Machine-learning estimates, not calculations

monoclinic HfO2 in P21/c, As on Hf's site next to Nb on Hf's site by surrogate DFT-HSE06 -> binding energy (positive if they attract) (As_Hf(-1) + Nb_Hf(+1) → As_Hf–Nb_Hf(0)) 0.42 eV
4H-silicon carbide in No. 186, Cu-Na pair (Cuᵢ–Naᵢ) by ML-estimated DFT-HSE06 -> binding energy (positive if they attract) (Cu_i(-1) + Na_i(+1) → Cu_i–Na_i(0)) 0.98 eV
theta-alumina, C-P pair (CO–PO) by surrogate DFT-HSE06 -> binding energy (positive if they attract) (between neutral defects) 2.12 eV